Properties predicted by machine learning for possibly hypothetical materials.

With ML-r²SCAN, we obtain for the (01-12) Li8O6Pb surface (R-3) an ionization energy of 4.76 eV.

Calculations on IrTe2 on Ge(111) with ML-r2SCAN with HSE06 band edges (remark: this method failed a lab check) yield an electron barrier of 0.63 eV.

With ML-r²SCAN, we obtain for Ge3MnNi4Y2 (P-4m2) an estimated band gap of 0.00 eV.

With ML-r²SCAN, we obtain for the (1 0 0) RhSn3Sr surface (Cmmm) a work function of 3.86 eV.

With ML-r²SCAN, we obtain for the (3 1 1) Au2STm surface (Fm-3m) a work function of 4.22 eV.

Calculations on CdO6SiTe (P-6c2) with ML-r²SCAN yield a shear modulus of 65 GPa.

Calculations on monolayer WS2 in contact with RuAl(110) with ML-r2SCAN+rVV10 with HSE06 band edges (remark: this method failed a lab check) yield an electron barrier of 0.84 eV.

With ML-HSE06 with spin-orbit coupling where it matters, averaged at 300 K, over all directions, we obtain for Al2CdGeMgTe3 (Pmc2_1) a mean hole mass in HSE06 of 0.50 mₑ.

Calculations on CoZn13 on InP(110) with ML-r²SCAN yield an interface energy of 0.71 J/m².

With ML-r2SCAN+U, we obtain for BaPO4·H2O (C2/c) an electron effective mass of 0.69 electron masses.

Calculations on Mn3(AsO4)2 (P21/c) with ML-r2SCAN+U yield an electron effective mass of 0.44 electron masses.

Calculations on the (201) surface of Ti2MoB2 (P4/mbm) with ML-RPBE yield an adsorption energy of H by RPBE of -1.01 eV.

Calculations on amorphous Ge18Sb15Te39Se28 with ML-r2SCAN+rVV10 (remark: a learned potential made the glass) yield a formation energy of -0.06 eV/atom.

Calculations on the (10-10) P12Ru19Zr5 surface (P-62m) with ML-r²SCAN yield a work function of 4.41 eV.

With ML-r²SCAN, we obtain for Na2Sr2Ho2Al10TeO24 (P-1) a static dielectric constant of 11.3.

Calculations on amorphous As0.56Se0.38Te0.06 with ML-r²SCAN (remark: a learned potential made the glass) yield a static dielectric constant of 13.3.

Calculations on Pd2NiAl (Fm-3m) with ML-r²SCAN yield a bulk modulus of 182 GPa.

With ML-r2SCAN with HSE06 band edges, we obtain for W2B on 4H-SiC(0001) (remark: this method failed a lab check) an electron barrier of 1.23 eV.

With ML-HSE06 with spin–orbit coupling, we obtain for the Cd0.6875Hg0.3125S–Zn0.4375Mg0.5625S0.9375Te0.0625 heterointerface, pseudomorphic on ZnSe(001) (remark: this method failed a lab check) an electron barrier from the first layer into the second of 1.59 eV.

With ML-r2SCAN+rVV10, we obtain for AlCl4LiO6Se3 (P6_3) a hole mass of 8.9 m_e.

Calculations on GeNa4S4 (Pnma) with ML-r²SCAN (remark: without LO-TO splitting) yield a highest zone-center phonon of 400 cm⁻¹.

Calculations on MgO6SiSm2 (Fm-3m) with ML-r²SCAN yield a shear modulus of 126 GPa.

With ML-r2SCAN with hybrid band edges, we obtain for amorphous CaO on Ge (remark: a learned potential made the glass; this method failed a lab check) an electron barrier of 2.00 eV.

Calculations on the (1 -2 0) Ba15O40SnTe8 surface (P1) (from the bulk band edges) with ML-r²SCAN yield an ionization energy of 4.93 eV.

Calculations on Cr(110) on Pd2Si(11−21) (Fe2P structure) with ML-r2SCAN+rVV10 (remark: this method failed a lab check) yield a work of separation of 3.70 J/m².

With ML-r²SCAN, we obtain for the (1 0 -1) Ge8Ru15Ti9 surface (Pm) a work function of 4.12 eV.

With ML-HSE, we obtain for amorphous Sb79La21 oxynitride with 40% N (remark: a learned potential made the glass) an estimated gap with tail states of 2.75 eV.

Calculations on ordered Ga0.5Al0.5SiAs (Pmn2_1) with ML-HSEsol yield an electronic permittivity of 10.0.

With ML-r2SCAN+rVV10, we obtain for amorphous Al0.46Zr0.29Ta0.25O1.9 (remark: a learned potential made the glass) a formation energy of -3.29 eV/atom.

Calculations on the (0 0 1) BeGaNa3O8Si2 surface (P2_12_12) (from the bulk band edges) with ML-r²SCAN yield an ionization energy of 6.28 eV.

Calculations on bilayer Ta2CuSe4 with ML-r2SCAN+rVV10 (remark: this method failed a lab check) yield a work of separation of 0.390 J/m².

Calculations on BiS3Sm (P2_1/m) with ML-r2SCAN and r2SCAN+rVV10 yield a static dielectric constant of 30.1.